Machine-learning estimates, not calculations

We ran surrogate DFT-HSE06 on Ti on Hf's site next to interstitial Mn in monoclinic HfO2 (space group P21/c) and found that its Eb for (Ti_Hf–Mn_i)^-3 formed from Ti_Hf^-2 + Mn_i^-1 (energy released on pairing) is 0.03 eV.